Estimates, from a fitted model

For each compound: ML-estimated Debye temperature [kelvins]; ML-estimated melting point [K]; ML-estimated heat conductivity [W/(m K)]; ML-estimated energy of formation [eV/atom]
Y0.56Mg0.44Cu3P 347 1400 23 -0.48
Bi2Rh3Te2 191 1200 8 -0.33
CdMn4Pd 314 1400 14 -0.12
Hg2Os2S7 191 1100 3.0 -0.31
CoNaSi 350 1200 18 -0.25
AuPt3 224 1700 53 0.04
BaRuSi3 348 1500 13 -0.51
LiO2S2 305 560 2.6 -1.36
EuGe9N2 293 980 5.7 -0.16
Fm-3m TiCu2Sn 276 1300 20 -0.24
Cr2Si2Tm 425 1900 16 -0.50
Fe3InRh 300 1400 16 -0.14
Sr2Li5Ge4 325 1200 3.1 -0.49
Al9Co2Te 424 1300 15 -0.36
NbNi2Co 435 1600 42 -0.26
TbSn1.2Ge0.8 258 1400 18 -0.71